Source of all values: a machine-learned model estimating the named method's output, not calculations or measurements. Some random noise has been added.

Note that the ML-predicted r2SCAN segregation energy per atom (most stable interface position minus a position inside the semiconductor) for a single Na interstitial sitting between the Pd3Sn film and the SiGe(001) surface (remark: an idealized interface) is -0.81 eV.
For the work of adhesion (energy per area to part the interface into relaxed surfaces, leaving the impurity where the energy is lower) for Sr(111) in contact with TaN-ended Ta2N(-12-11) (ε-Fe2N structure) across an interface containing Mg at 0.57 monolayer coverage (remark: this method has passed no lab check, and failed one on pairs that react), the ML-predicted r2SCAN+rVV10 value is about 1.6 J/m2.
With the ML-predicted r2SCAN functional, the dopant segregation energy (best interface site relative to the semiconductor interior, negative if the interface is preferred) for B on a host lattice site at the Si(001) face beneath a layer of ScGe (remark: an idealized interface) works out to about -1.4 eV.
Property: segregation energy per atom (most stable interface position minus a position inside the semiconductor); system: Sb occupying one Si site at the interface that Si(110) forms with Y (remark: an idealized interface); ML-predicted r2SCAN value: about -1.33 eV.
The ML-predicted HSE06 functional places the binding energy for Pd substituting for C with interstitial Pd as its nearest neighbour in diamond (remark: all defects neutral) at 4.2 eV.
Within ML-predicted r2SCAN, the segregation energy (dopant energy at the best interface site minus that inside the semiconductor) for the YGe (CrB type)/Si(001) heterointerface hosting one Mn atom in an interstitial position (remark: an idealized interface) comes to -2.29 eV.
Entry for a layer of Pt(001) on a substrate of Pd2Si(11-21) (Fe2P structure) with N at an areal density of 7.5 nm^-2 sandwiched between them (remark: this method has passed no lab check, and failed one on pairs that react): ML-predicted r2SCAN+rVV10 relaxed work of separation = 2.37 J/m2.
The ML-predicted HSE06 prediction for the binding energy (separated minus paired, all defects neutral) of Bi at a site normally held by O and an extra Cl atom between lattice sites side by side in wurtzite BeO is about 0.60 eV.
For the segregation energy per atom (most stable interface position minus a position inside the semiconductor) for the NiSi (MnP type)/SiGe(110) interface with Ga occupying one Si site (remark: an idealized interface), the ML-predicted r2SCAN value is -0.3 eV.
ML-predicted r2SCAN+rVV10 impurity-modified work of separation for Rh(111) in contact with SrHfO3(001) (orthorhombic perovskite structure) across an interface containing 3.2 B atoms per square nanometre (remark: this method failed a lab check: a work of adhesion's change between two substrates): about 1.9 J/m2.
We report the ML-predicted r2SCAN best-site segregation energy for an interstitial H atom at the interface between Sc (hcp) and Si(001) (remark: an idealized interface) as about -1.91 eV.
Within the ML-predicted HSE06 approximation, the pairwise binding energy for a complex of Pd at a site normally held by Ga and Hf on the In sublattice at nearest-neighbour separation in In0.5Ga0.5As, with In and Ga in alternate (001) planes (the real alloy is mostly random) (remark: all defects neutral) takes the value about 0.5 eV.
Evaluating the impurity-modified work of separation for Cu(111) on B-ended aluminium diboride-type MgB2(10-14) with 5.8 S atoms per square nanometre where the two meet (remark: not checked against measurements) with ML-predicted r2SCAN gives 1.30 J/m².
What does ML-predicted HSE06 give for the pair binding energy (neutral charge states, negative if unbound) of an extra Ru atom between lattice sites and Re occupying one Al site in adjacent positions in the θ-Al2O3 lattice? 2.7 eV.
The interface segregation energy (lowest-energy interface site minus semiconductor bulk site) obtained with ML-predicted r2SCAN for the Cr/SiGe(001) heterointerface hosting Sn substituting for Si (remark: an idealized interface) is -0.1 eV.
